Estimates, from a fitted model

Columns: ML-estimated volume per atom [Å³/atom]; ML-estimated bulk modulus [GPa]; ML-estimated linear thermal expansion coefficient [10⁻⁶ K⁻¹]
Ag15H5F3NO2S | 14.54, 52, 23.9
HoPd2In | 18.84, 111, 15.3
Sn(AsF6)F | 15.65, 12.3, 29.9
KRb2FeC6N6 | 19.40, 23.2, 22.2
NaPrS2O8 | 12.79, 63, 15.7
RbNa6C4O6Cl | 15.47, 32.2, 28.6
Na3CdInSe4 | 27.0, 26.4, 20.4
PSeCl9 | 27.5, 9.3, 32.8